ML-r²SCAN shifted to the HSE06 gap predicts that NaF12CP [No. 46] has a refractive index at 589 nm (along c) of 1.31.

ML-r²SCAN shifted to the HSE06 gap + spin-orbit coupling gives Rb8CeI4Br5Cl7 [R3m] a refractive index at 589 nm (along c) of 2.00.

ML-r²SCAN shifted to the HSE06 gap predicts that La3ScCu2O8 [No. 99] has a refractive index at 589 nm (along c) of 2.11.

ML-r²SCAN+rVV10 shifted to the HSE06 gap predicts that Rb24As6Se2O [Pm] has a refractive index at 589 nm (along c) of 2.74.